Estimates from a network trained on simulations for known or invented materials (not calculations):

- ML WSSe (Se side down)/Mo(111) interface: ML-r2SCAN+rVV10 with HSE06 band edges (remark: this method failed a lab check) electron injection barrier 0.75 eV
- amorphous Al74Si26 oxynitride with 14% N: ML-HSE06 (remark: a learned potential made the glass) estimated E$_g$ including tail states 4.53 eV
- Fr$_6$Na$_8$Bi$_3$ICl$_{22}$ [P$\bar{1}$, No. 2]: ML-HSE06 optical permittivity ε$_{opt}$ 2.89
- lanthanum vanadium iron germanide (La$_{10}$V$_{12}$Fe$_8$Ge$_5$) [Immm, No. 71]: ML-r2SCAN+rVV10 bulk modulus B$_0$ 68 GPa
- crystalline Ta3HfN4 on amorphous Al2O3: ML-r2SCAN (remark: a learned potential made the glass) unrelaxed interfacial separation energy per unit area 1.04 J m-2
- melt-quenched amorphous NiYHf (atomic ratio Ni:Y:Hf = 52:44:4): ML-r2SCAN (remark: a learned potential made the glass) formation energy -0.27 eV atom⁻¹
- film of Pd(001) on Al$_2$O$_3$(11$\bar{2}$0) (corundum structure): ML-r2SCAN+rVV10 with HSE06 band edges electron injection barrier 3.82 eV
- monolayer TiS3 on HfN(100): ML-r2SCAN+rVV10 unrelaxed separation energy per unit area 3.55 J m-2
- Y3W on amorphous Al2O3: ML-r2SCAN (remark: a learned potential made the glass) unrelaxed interfacial separation energy per unit area 3.63 J m-2
- intermetallic ScMn$_7$Fe$_5$ [Imm2, No. 44], (010) facet: ML-r2SCAN vacuum work function 3.93 eV
- amorphous Zn40Ga32Al18Sn10 oxide: ML-r2SCAN+rVV10 (remark: a learned potential made the glass) Young's modulus E 110 GPa
- K/c-BN(001) metal-semiconductor junction: ML-r2SCAN specific interfacial energy 4.19 J m-2